Surrogate-model predictions

compound, functional, ideal work of separation (W_sep) [J/m²]
YCu5(0001) grown on CoSi2(111), estimated r2SCAN+rVV10, 3.21
CuPN2(110) grown on AlN(10-10), estimated r2SCAN+rVV10, 1.85
NiSb2(101) grown on NbB(010), estimated r2SCAN+rVV10, 3
LuIr2(111) grown on CoPt(101), estimated r2SCAN+rVV10, 4.25